ordered Ba1.5Sr1.5GaP3 (No. 15) by ML-r2SCAN+rVV10 and r2SCAN => binding energy of the hole polaron 37 meV
ZrBiAgTe4 (No. 1) by ML-r2SCAN+rVV10 and r2SCAN => binding energy of the hole polaron 8.9 meV
Al8Te7As8S (I-42m) by ML-r2SCAN+rVV10 and r2SCAN => binding energy of the hole polaron 12.0 meV
In2MgS2Se2 (No. 5) by ML-r2SCAN+rVV10 and r2SCAN => binding energy of the hole polaron 44 meV
InBi3S6 (No. 160) by ML-r2SCAN+rVV10 and r2SCAN => binding energy of the hole polaron 44 meV
BiSeS (No. 2) by ML-DFT-r2SCAN => binding energy of the hole polaron 18.9 meV
USrO4 (No. 57) by ML-DFT-r2SCAN => binding energy of the hole polaron 272 meV
CaZr5O11 (P21/c) by ML-DFT-r2SCAN => binding energy of the hole polaron 362 meV